Surrogate-model predictions for materials that may not exist (not calculations)

Cu3BaMg8 (R3m)
functional: ML-r²SCAN
ΔEf: -0.01 eV/atom

CuAsPo2 (R-3m)
functional: ML-HSE06
predicted band gap: 0.00 eV

Fe4Pd2GeSi2 (C2/m), (100) surface
functional: an ML model of the study of adsorption in HSE06+D4 (starting from r²SCAN's structures)
hydrogen adsorption energy E_ads at the HSE06-D4 level: -0.31 eV

CuGePS (R3m), V on Cu's site, in the growth that favours it most
functional: ML-r²SCAN with HSE06 band edges
remark: further charges may be stable
defect formation energy E^f for a mid-gap Fermi level: 1.97 eV

WGeC2 (P63mc), (10-11) surface
functional: ML-r²SCAN
surface formation energy: 1.88 J/m2

Cr(OH)2 (P-3m1)
functional: ML-r²SCAN+U+rVV10
effective mass of a hole (m*h): 4.5 m_0

Si0.471B0.471N0.057:H glass (13 at.% H, density 2.075 g/cm³)
functional: ML-r²SCAN
remark: a learned potential made the glass
static dielectric constant: 15.8

CaSc2TiO6 (R3), N on O's site
functional: ML-r²SCAN with HSE06 band edges
remark: further charges may be stable
donor level (+1/0) above Ev: 1.89 eV